Approximate values from a learned model:

According to ML-r²SCAN, NdSc₃Zr₄O₁₄ [P1̄, triclinic] has an electron band mass of 2.28 m_e. According to ML-r2SCAN+rVV10, TlGeBi5S12 [Pc] has an electron band mass of 0.67 m_e. At the ML-r²SCAN level, potassium heptafluoroniobate [C2/c, monoclinic] shows an electron band mass of 30 m_e. At the ML-r2SCAN+rVV10 level, YScSi₂Te₃S₃ [Pnma, orthorhombic] shows an electron band mass of 1.16 m_e. According to ML-r2SCAN+rVV10, Cu2B13H12S2N2O7 [Imm2] has an electron band mass of 4.1 m_e. According to ML-r²SCAN, CsRbZnF4 [Aea2] has an electron band mass of 0.49 m_e. According to ML-r2SCAN+rVV10, C₁₅H₁₄N₄O [P2₁, monoclinic] has an electron band mass of 7.0 m_e. According to ML-r²SCAN, CuCrZrS₄ [P2, monoclinic] has an electron band mass of 0.94 m_e. According to ML-r²SCAN, CsLu₂Zn₂FeO₇ [Pc, monoclinic] has an electron band mass of 16.1 m_e. At the ML-r2SCAN+rVV10 level, MgIn2O4 [C2/m] shows an electron band mass of 0.270 m_e. According to ML-r2SCAN+rVV10, Ba₄NaSn₂P₅ [P1, triclinic] has an electron band mass of 0.80 m_e. At the ML-r2SCAN+rVV10 level, SnPtBr₆ [P3̄1m, trigonal] shows an electron band mass of 1.62 m_e. At the ML-r²SCAN level, Li₅ClO₆ [R3̄c, rhombohedral] shows an electron band mass of 0.85 m_e. According to ML-r²SCAN, Ca₂SnZrO₆ [P2₁/c, monoclinic] has an electron band mass of 0.75 m_e. According to ML-r²SCAN, LiPr₄CuO₈ [Cmmm, orthorhombic] has an electron band mass of 1.57 m_e. At the ML-r²SCAN level, cesium iodate [I4cm, tetragonal] shows an electron band mass of 0.79 m_e. According to ML-r2SCAN+rVV10, Be₃Ge₂SiAs₆ [I4̄2d, tetragonal] has an electron band mass of 0.35 m_e. According to ML-r2SCAN+U+rVV10, PbSnI₆ [P3̄1m, trigonal] has an electron band mass of 0.74 m_e. According to ML-r2SCAN+rVV10, Ba₃AsN [Imma, orthorhombic] has an electron band mass of 0.44 m_e. At the ML-r2SCAN+rVV10 level, B₁₂H₂₀N₄O₁₂P₄ [P1̄, triclinic] shows an electron band mass of 1.58 m_e. At the ML-r2SCAN+rVV10 level, ScSeAt [Pmmn, orthorhombic] shows an electron band mass of 1.32 m_e. According to ML-r2SCAN+rVV10, N13H12S2 [P21212] has an electron band mass of 7.4 m_e. At the ML-r2SCAN+rVV10 level, Ba₃Bi₂Te₆ [R3̄m, rhombohedral] shows an electron band mass of 0.261 m_e. According to ML-r²SCAN, CsAgHfF₆ [I4̄m2, tetragonal] has an electron band mass of 0.64 m_e. According to ML-r2SCAN+rVV10, CdAl₂SnSb₄ [P1, triclinic] has an electron band mass of 0.164 m_e. At the ML-r2SCAN+rVV10 level, Rb3K3SrI8 [P4/nmm] shows an electron band mass of 0.40 m_e. At the ML-r²SCAN level, RaCaH₄ [Cmc2₁, orthorhombic] shows an electron band mass of 0.75 m_e. According to ML-r2SCAN+rVV10, As3RuRh3CS16 [I-4] has an electron band mass of 1.26 m_e. At the ML-r2SCAN+rVV10 level, BaSrS2 [P4/nmm] shows an electron band mass of 0.45 m_e. According to ML-r²SCAN, Na4LiF5 [Immm] has an electron band mass of 0.60 m_e. According to ML-r2SCAN+rVV10, C₁₄H₁₂NiN₄O₅ [C2/m, monoclinic] has an electron band mass of 5.1 m_e. At the ML-r²SCAN level, MgZnSe2 [Pmn21] shows an electron band mass of 0.182 m_e.